{"formula": "Hf2CoAuGe2", "sg": "P3m1", "xc": "ML-DFT-r2SCAN", "bulk modulus [GPa]": 153}
{"formula": "Bi4 Rh5 Se1 Y1", "sg": "Fmmm, orthorhombic", "xc": "ML-DFT-r2SCAN", "predicted band gap [eV]": 0.00}
{"formula": "O7 Sc2 Si2", "sg": "Fd-3m, cubic", "case": "Fe_i defect", "xc": "an ML model of the study of a defect (r2SCAN, against HSE06's band edges)", "remark": "further charges may be stable", "defect's formation energy in mid-gap, under the growth that favours it [eV]": 4.64}
{"formula": "K0.5Ag0.5NbO3/BaGeO3 heterostructure, coherently strained to (001)-oriented SrSnO3", "xc": "an ML model of a dielectric-dependent hybrid + SOC", "remark": "this method failed a lab check", "electron barrier from the first layer into the second [eV]": -1.15}
{"formula": "cubic Pb(100) deposited on orthorhombic BaGeO3(001)", "xc": "ML-r2SCAN+rVV10", "remark": "this method failed a lab check", "work of separation [J/m²]": 0.42}
{"formula": "Ca2 Hf1 O6 W1", "sg": "P21/c, monoclinic", "xc": "ML-DFT-r2SCAN", "formation energy [eV per atom]": -3.10}
{"formula": "Bi1 Li1 O2", "sg": "P-1, triclinic", "xc": "ML-DFT-r2SCAN", "remark": "without LO-TO splitting", "highest zone-center phonon frequency [cm⁻¹]": 617}
{"formula": "Sc2CoO4", "sg": "Cmce", "xc": "ML-r2SCAN+U and HSE06", "static dielectric constant": 17.1}